These calculated values have been blurred a little, so none is exact

Compound & Space group & Case & Functional & Remark & Barrier to migration along the (0 0 1) plane [eV] \\
\hline
tetragonal titanium dioxide (TiO$_2$) & P4$_2$/mnm, No. 136 & ruthenium diffusing interstitially, rutile, 4+ charge state, unpaired electrons: 2 & approximate r²SCAN & r2SCAN's barrier changed by -0.53 eV from the smaller supercell to the larger, so it may not be converged in the cell's size & 1.8 \\